{"formula": "C12H15SeO", "sg": "P2_1, No. 4", "xc": "ML-r2SCAN+rVV10", "hole effective mass m_h* [m0]": 7.8}
{"formula": "Ra2YPaO6", "sg": "Fm-3m", "xc": "ML-r2SCAN+U", "hole effective mass m_h* [m0]": 1.59}
{"formula": "Cu2La2CaO6", "sg": "I4/mmm, No. 139", "xc": "ML-r²SCAN", "hole effective mass m_h* [m0]": 0.57}
{"formula": "Zn3Ba2F10", "sg": "P2_1/c, No. 14", "xc": "ML-r2SCAN+U", "hole effective mass m_h* [m0]": 9.3}
{"formula": "Ba2MgWO6 (barium magnesium tungstate)", "sg": "C2/m, No. 12", "xc": "ML-r²SCAN", "hole effective mass m_h* [m0]": 2.44}
{"formula": "NbGaBa2O6", "sg": "R-3m, No. 166", "xc": "ML-r²SCAN", "hole effective mass m_h* [m0]": 2.71}
{"formula": "K(UO2)2(C2O4)2(OH)·2H2O", "sg": "P21/m", "xc": "ML-r2SCAN+U", "hole effective mass m_h* [m0]": 8.0}
{"formula": "LaY3Se6", "sg": "P21/m", "xc": "ML-r²SCAN", "hole effective mass m_h* [m0]": 0.65}
{"formula": "Ta2MgRa3O9", "sg": "P-3m1, No. 164", "xc": "ML-r²SCAN", "hole effective mass m_h* [m0]": 2.30}
{"formula": "Cs13Ce2Mg6Br21Cl12", "sg": "P1", "xc": "ML-r2SCAN+rVV10", "hole effective mass m_h* [m0]": 11.0}
{"formula": "Nb3YS6", "sg": "R-3, No. 148", "xc": "ML-r2SCAN+rVV10, without spin-orbit coupling, averaged at 300 K, over all directions", "average effective mass of holes [m0]": 0.85}
{"formula": "PtHgBa2S5", "sg": "Cmc2_1, No. 36", "xc": "ML-r2SCAN+rVV10", "hole effective mass m_h* [m0]": 1.39}
{"formula": "B3H6ClN3", "sg": "P2_1/c, No. 14", "xc": "ML-r2SCAN+rVV10", "hole effective mass m_h* [m0]": 8.0}
{"formula": "BaAuScTe2Se", "sg": "Cmcm", "xc": "ML-r2SCAN+rVV10", "hole effective mass m_h* [m0]": 0.39}
{"formula": "P12H14Cl2N2", "sg": "P2_1/c, No. 14", "xc": "ML-r2SCAN+rVV10", "hole effective mass m_h* [m0]": 3.9}
{"formula": "IrTlRb2O6", "sg": "Pc, No. 7", "xc": "ML-r²SCAN", "hole effective mass m_h* [m0]": 11.4}
{"formula": "RbHI", "sg": "P2_1/c, No. 14", "xc": "ML-r2SCAN+rVV10", "hole effective mass m_h* [m0]": 3.8}
{"formula": "WBaSmNaO6", "sg": "P2_1, No. 4", "xc": "ML-r2SCAN+U", "hole effective mass m_h* [m0]": 6.1}
{"formula": "ReRbBr4", "sg": "Pbca, No. 61", "xc": "ML-r2SCAN+rVV10", "hole effective mass m_h* [m0]": 12.6}
{"formula": "BMoN3", "sg": "R3c, No. 161", "xc": "ML-r²SCAN", "hole effective mass m_h* [m0]": 1.05}
{"formula": "Fe3Hg2BO8", "sg": "R-3m, No. 166", "xc": "ML-r2SCAN+U", "hole effective mass m_h* [m0]": 2.68}
{"formula": "Rb2Sc(NO3)5·4H2O", "sg": "Cc, No. 9", "xc": "ML-r²SCAN", "hole effective mass m_h* [m0]": 43}
{"formula": "CrNaRbO3", "sg": "P-1, No. 2", "xc": "ML-r2SCAN+U", "hole effective mass m_h* [m0]": 8.9}
{"formula": "UTe2Br2", "sg": "C2/m, No. 12", "xc": "ML-r2SCAN+rVV10", "hole effective mass m_h* [m0]": 2.84}